Surrogate-model predictions (not first-principles results).

We ran ML-DFT-r2SCAN on GdCoC2 (Cc) and found that its transverse sound speed is 3.36 km/s.
We ran ML-r2SCAN+rVV10 on Sc2Sr2Se2As (#139) and found that its transverse sound speed is 2.64 km/s.
When Ca3Mg4Fe2Ge6Au6 (#99) is calculated with ML-DFT-r2SCAN, the transverse sound speed is 2.00 km/s.
When Ga8C3O2 (#12) is calculated with ML-DFT-r2SCAN, the transverse sound speed is 3.08 km/s.